Calculated results with some random noise added

Ti replacing a Hf atom in HfO2 [Pca21] was studied in approximate HSE06, where its -1/-2 ionization level above the VBM equals 4.89 eV. Within approximate HSE06, a F atom occupying an O site next to Ga in place of one Hf atom in HfZrO4 [Pc] (an ordered alloy) is found to have a charge-neutral pair binding energy of 4.84 eV. Germanium on the silicon site beside a C_Si substitution in beta-Si3N4 was studied in approximate HSE06, where its binding energy for all-neutral constituents equals 0.03 eV. Within approximate HSE06, the 1NN complex of a single In atom replacing Si with a single Al atom replacing Si in diamond cubic Si is found to have a transition level for 0/-1 relative to the VBM of 0.38 eV. Ca on Ga's site next to Mg on Ga's site in β-Ga2O3 was studied in approximate HSE06, where its 0/-1 level below the conduction band minimum equals 3 eV. An Al_Si substitution next to substitutional silicon on the carbon sublattice in 4H-SiC was studied in approximate HSE06, where its charge-neutral pair binding energy equals 0.99 eV. Substitutional Si on the Hf sublattice beside a N atom occupying an O site in hafnon, HfSiO4 was studied in approximate HSE06, where its E(-2/-3) − E_VBM equals 5.94 eV. Within approximate HSE06, F on O's site next to La on Al's site in α-Al2O3 is found to have a binding energy (positive if they attract) (F_O(+1) + La_Al(0) → F_O–La_Al(+1)) of 0.32 eV. C substituting for N as a nearest neighbour of substitutional B on the Ga site in wurtzite GaN [P63mc] was studied in approximate HSE06, where its binding energy of the neutral pair equals 0.24 eV. Within approximate HSE06, Mg at an In site next to Zr substituting for In in bixbyite In2O3 is found to have a binding energy (positive if they attract) (between neutral defects) of 2.47 eV. The B_Si-B_Si pair in Si2N2O [Cmc21] was studied in approximate HSE06, where its energy gain upon B_Si(-1) + B_Si(-1) → B_Si–B_Si(-2) equals -1.25 eV. The Li_Zn-Mg_Zn complex in wurtzite ZnO was studied in approximate HSE06 (remark: Li_Zn probably holds its hole too weakly here), where its reaction energy gain for Li_Zn(-1) + Mg_Zn(0) → Li_Zn–Mg_Zn(-1) equals 0.04 eV. Within approximate HSE06, O on interstitial sites carrying total charge 0 in GaAs (zinc-blende) is found to have a migration barrier (in all three dimensions) of 1.77 eV. Within approximate HSE06, N on Ge's site next to S on Ge's site in diamond-cubic Ge [Fd-3m] is found to have a binding energy (positive if they attract) (N_Ge(0) + S_Ge(+1) → N_Ge–S_Ge(+1)) of 2.33 eV. Within approximate HSE06, the nearest-neighbour configuration of one Zn atom in place of a host Al atom and Ca at a site normally held by Al in 2H-AlN is found to have a +1/0 level relative to the VBM of 0.72 eV. Au migration by the interstitial mechanism in C [Fd-3m] (diamond-cubic, charge -1) was studied in approximate HSE06, where its migration barrier (in all three dimensions) equals 7.46 eV. The F_O–V_O complex in charge state +3 in Sc2O3 (bixbyite) was studied in approximate r2SCAN (remark: The guest and the vacancy have formal charges of one sign, so they may repel, and be kept together only by the definition), where its diffusion barrier (in all three dimensions) equals 0.84 eV. Within approximate HSE06, the Ge_Zr substitutional defect as a nearest neighbour of substitutional C on the O site in monoclinic ZrO2 (remark: some electrons of C_O–Ge_Zr(-4) may be the host's own) is found to have a binding energy of the pair in charge state -4 of -0.55 eV.